Values estimated by a neural network for possibly hypothetical materials.

Crystal  Symmetry  Case  Method  Remark  Result
stack with a mixed oxide of cerium (75%) and phosphorus (25%) between amorphous SiO2 and amorphous HfO2  -  -  ML-DFT (r2SCAN)  a learned potential made the glass; this method failed a lab check; the HfO2 is largely crystalline  threshold voltage shift -0.562 V
orthorhombic intermetallic YRh3Ir2  No. 26  (102) facet  ML-DFT (r2SCAN)  -  γ_surf 2.17 J/m2
amorphous Sm0.9Er0.1O1.5–4H-SiC interface  -  -  ML-r2SCAN with hybrid band edges  a learned potential made the glass; this method failed a lab check; 4f levels left out  conduction-band offset ΔEc (barrier for electrons) -0.37 eV
amorphous Co40P40Hf20 oxynitride with 10% N  -  -  ML-r2SCAN+rVV10  a learned potential made the glass  Young's modulus 87 GPa
amorphous Si17.9Ta12.2Al3.7O54.9N11.3  -  -  an ML model of a learned potential  -  density ρ 4.31 g/cm³
tetragonal AgMg2AlTe4 (silver magnesium aluminum telluride)  No. 121  substitutional vanadium on the magnesium site  ML-r2SCAN+rVV10 with HSE06 band edges  further charges may be stable  E(+/0) - E_VBM 0.85 eV
Nb3Ga2 contact to Si(100), with segregated Ga  -  -  ML-r2SCAN with HSE06 band edges  this method failed a lab check  n-SBH 0.39 eV
monoclinic Nd2PI3  No. 12  -  ML-vdW-DF-cx  -  ΔHf -1.40 eV atom⁻¹
amorphous Zr0.9La0.1O1.95–InGaAs2 interface  -  -  ML-r2SCAN with hybrid band edges  a learned potential made the glass; this method failed a lab check  conduction-band offset ΔEc (barrier for electrons) 2.39 eV
Sr3As2  R-3c  -  ML-DFT (r2SCAN)  -  r2SCAN-BTE orientationally averaged lattice thermal conductivity at 300 K in the isotopically pure limit 2.10 W m⁻¹ K⁻¹
rhombohedral Bi2Te2Se(0001) covered by rhombohedral KSmS2(0001)  -  -  ML-r2SCAN+rVV10 with HSE06 band edges  4f levels left out  valence band discontinuity ΔEv (positive if higher in KSmS2) 0.86 eV
Ti2N contact to Si(100)  -  -  ML-r2SCAN with HSE06 band edges  this method failed a lab check  n-SBH 0.42 eV
rhombohedral Ti5Hf10N10O7  No. 166  -  ML-DFT (r2SCAN)  -  bulk elastic modulus 182 GPa
trigonal LiV7Co4O20 (lithium vanadium cobalt oxide)  No. 156  -  ML-r2SCAN+U  -  bulk elastic modulus 152 GPa
Fm-3m K2SnCl6(100) on P-6m2 GaSe(0001)  -  -  ML-r2SCAN+rVV10 with HSE06 band edges  -  valence band discontinuity ΔEv (positive if higher in K2SnCl6) -1.65 eV
amorphous SiO2/HfO2 with an oxide layer of 75% P and 25% Ho  -  -  ML-DFT (r2SCAN)  a learned potential made the glass; this method failed a lab check; the HfO2 is largely crystalline  threshold voltage shift -0.399 V
Ce2SbS5Br  P21/c  -  ML-DFT (r2SCAN)  -  predicted bandgap energy 0.82 eV
rhombohedral intermetallic Sc4Pd2Pt  No. 166  -  ML-DFT (r2SCAN)  -  ΔHf -0.88 eV atom⁻¹
C2H6OS  P21/c  C and S on each other's sites, charge: 0  ML-DFT (r2SCAN)  -  swap energy ΔE_swap for two nearby atoms 1.30 eV
Os(0001) on Li2O(111) (antifluorite structure)  -  -  ML-r2SCAN+rVV10  this method failed a lab check  W_sep 0.68 J/m2
RhSb contact to c-BN(110)  -  -  ML-r2SCAN with HSE06 band edges  this method failed a lab check  n-SBH 2.90 eV
amorphous Ga12As12S76  -  -  ML-r2SCAN with HSE06's shift  a learned potential made the glass; this method failed a lab check  predicted optical band gap Eg from the Tauc plot 2.03 eV
film of Zn3Al on amorphous HfO2  -  -  ML-DFT (r2SCAN)  a learned potential made the glass; this method failed a lab check  metal gate effective work function 3.60 eV
amorphous Al18.9Si14.5Sr3.2Y3.6O47.9N12  -  -  ML-DFT (r2SCAN)  a learned potential made the glass  formation energy -2.72 eV atom⁻¹